Formula	Space group	Case	Theory	Ionisation energy [eV]
stannite Ag2ZnGeS4	-	(0 0 1) slab, from the bulk band edges	ML-r2SCAN	5.00
Cd$_{3}$SiO$_{5}$ (0001)	R3m, #160	from the bulk band edges	ML-r2SCAN	5.83
TaOCl (001)	Pmmn, #59	from the bulk band edges	ML-HSE06	5.65
CdCrO$_{4}$ (210)	Pnma, #62	from the bulk band edges	ML-r2SCAN	8.01